Machine-learning estimates (not first-principles results)

non-crystalline Ga–P–Te (14 at.% Ga, 49 at.% P and 37 at.% Te) by ML-r2SCAN with HSE06's shift (remark: a learned potential made the glass; this method failed a lab check) → predicted Tauc bandgap Eg 0.67 eV
amorphous Sb29Ge6Mg57Te8 by ML-r2SCAN with HSE06's shift (remark: a learned potential made the glass; this method failed a lab check) → predicted Tauc bandgap Eg 1.46 eV